AlIr4Si3Y2 (P-4m2, No. 115)
functional: ML-DFT (r2SCAN)
C_abs/V of a small sphere in water (400–700 nm): 16.5 μm²/μm³

B2CCaCo2 (I4/mmm, No. 139)
functional: ML-DFT (r2SCAN)
C_abs/V of a small sphere in water (400–700 nm): 18.5 μm²/μm³

Cu3Ir3S8 (R-3m, No. 166)
functional: ML-DFT (r2SCAN)
C_abs/V of a small sphere in water (400–700 nm): 10.8 μm²/μm³

As3GaNi4Sr2 (P-4m2, No. 115)
functional: ML-DFT (r2SCAN)
C_abs/V of a small sphere in water (400–700 nm): 28.6 μm²/μm³

Sr2Ca2Si (C2/c)
functional: ML-DFT (r2SCAN)
C_abs/V of a small sphere in water (400–700 nm): 34.5 μm²/μm³

Al4Pd5Pt (P4/mmm, No. 123)
functional: ML-DFT (r2SCAN)
C_abs/V of a small sphere in water (400–700 nm): 31.1 μm²/μm³

WCo2Zn (P4/mmm)
functional: ML-DFT (r2SCAN)
C_abs/V of a small sphere in water (400–700 nm): 11.8 μm²/μm³

Rh4SrV2 (P42/mnm, No. 136)
functional: ML-DFT (r2SCAN)
C_abs/V of a small sphere in water (400–700 nm): 9.5 μm²/μm³

Co2LaSb2 (C2/m, No. 12)
functional: ML-DFT (r2SCAN)
C_abs/V of a small sphere in water (400–700 nm): 15.9 μm²/μm³

Au5In2Ti (I4/mmm, No. 139)
functional: ML-DFT (r2SCAN)
C_abs/V of a small sphere in water (400–700 nm): 13.2 μm²/μm³

Cl6EuMo (R-3, No. 148)
functional: ML-r2SCAN+U
C_abs/V of a small sphere in water (400–700 nm): 3.00 μm²/μm³

Ag2CrRu3 (Ima2, No. 46)
functional: ML-DFT (r2SCAN)
C_abs/V of a small sphere in water (400–700 nm): 8.90 μm²/μm³

GaRh4Sb3 (P4/mmm, No. 123)
functional: ML-DFT (r2SCAN)
C_abs/V of a small sphere in water (400–700 nm): 15.4 μm²/μm³

Ba8Ir2Au (C2/m)
functional: ML-DFT (r2SCAN)
C_abs/V of a small sphere in water (400–700 nm): 28.0 μm²/μm³

Sc3Pd2Ga (P4/mmm)
functional: ML-DFT (r2SCAN)
C_abs/V of a small sphere in water (400–700 nm): 23.3 μm²/μm³

CoHfRhTi (F-43m, No. 216)
functional: ML-DFT (r2SCAN)
C_abs/V of a small sphere in water (400–700 nm): 12.3 μm²/μm³